Task: estimate the ML model of a learned potential result for amorphous Si84Sr16 oxide.
Answer: volumetric mass density 2.6 g/cc

Q: What does an ML model of a learned potential give for Ge0.08As0.29Sb0.46Te0.17 glass?
A: The volumetric mass density is 5.7 g/cc.